Rough figures, taken from calculations and perturbed at random.

The approximate r2SCAN (VASP, relaxed) ΔE_seg (bulk reference) for B for Si in plane 2 (site 2, with 1 Ti and 3 Si as neighbours) at a contact of amorphous Ti0.50Si0.50 on Si, sample 16 is -0.43 eV.
Property: migration barrier in the (0 0 1) plane; system: H interstitial migration in MoS2 (P63/mmc, #194, bulk 2H, 1- charge state); approximate DFT-HSE06 value: about 0.49 eV.
The approximate DFT-r2SCAN number for the bulk-to-interface segregation energy ΔE_seg (In0.5Al0.5As bulk reference) of substitutional Sb on the As site at the In0.5Al0.5As/In0.5Ga0.5As(001) interface (1.44×10¹⁴ atoms/cm²) is -0.17 eV.
Entry for the Ga–O complex (GaAl–ON) in wurtzite AlN: approximate DFT-HSE06 metastable trap level E_t − E_v (0/−) = 4.41 eV.
Going by approximate DFT-r2SCAN, the bulk-to-interface segregation energy ΔE_seg (GaAs bulk reference) for the Mg-for-Ga or Mg-for-In substitution at the heterointerface of In0.25Ga0.75As on (001)-oriented GaAs (0.78×10¹⁴ atoms/cm²) should be about -0.15 eV.
Property: 3D migration barrier; system: V_Zn-mediated Mg_Zn diffusion in ZnTe (F-43m, #216, zinc-blende, 2- charge state); approximate DFT-r2SCAN value: 0.9 eV.
Density functional theory with approximate DFT-HSE06 puts the association energy (positive if bound) for neutral defects for interstitial H next to interstitial O in hexagonal La2O3 (P-3m1) at about 2.48 eV.
In the case of Al0.375Ga0.625As0.4375P0.5625/Al0.75Ga0.25As0.375P0.625, strained to GaAs (001), the ΔE_v (first layer relative to the second layer) from approximate HSE06 with spin–orbit coupling is about -0.1 eV.
Applied to the Nb-terminated Nb2AlC (0001)–In (101) interface, approximate r2SCAN+rVV10 gives the reversible work per unit area to separate the interface into two free surfaces as 3.08 J/m^2.
Question: For a vertical HfSSe/PdSe2 heterostructure of monolayers, what is the ΔE_c (top layer relative to the bottom layer) in approximate r2SCAN+rVV10 with HSE06 band edges? Answer: about -0.7 eV.
Using approximate r2SCAN+rVV10 with HSE06 band edges, we find that the ΔE_c (top layer relative to the bottom layer) for YOBr on WSeTe is 0.88 eV.
The entry for the F–Y complex (FO–YZr) in m-ZrO2 records the approximate DFT-HSE06 trap level E_t − E_v (+/0) as 0.30 eV.
For Pt migration by the interstitial mechanism in La2O3 (P-3m1, hexagonal, charge 0), we find the approximate DFT-r2SCAN migration barrier in the (0 0 1) plane to be about 1.3 eV.
For Ta interstitial migration in TiO2 (I41/amd, #141, anatase, 5+ charge state) (remark: In r2SCAN a form with the displaced host atom further from the guest, or the host further rearranged, lies up to 0.3 eV below the lowest compact form), the 3D migration barrier at the approximate DFT-HSE06 level of theory is about 2.6 eV.
Here the association energy (positive if bound) for Ga_As (q = 0) + Se_As (q = +1) → (Ga_As-Se_As) (q = +1) for the Ga–Se complex (GaAs–SeAs) in zinc-blende GaAs is given by approximate DFT-r2SCAN as 0.52 eV.
Here the ΔE_seg (bulk reference) for P for Si in plane 5 (site 1, with 1 Ge and 3 Si as neighbours) at a contact of amorphous Ti0.62(Si,Ge)0.38 on Si0.5Ge0.5, sample 3 is given by approximate HSE06 with spin–orbit coupling as -0.9 eV.
Question: For a Ru (10-13) GB with C segregated to interstices 1 and 3 and O to interstice 2, what is the segregation energy per point defect in approximate r2SCAN (VASP, on a learned potential's structure, cutoff ev: 450, mesh ang: 32, semicore: True)? Answer: -0.27 eV.
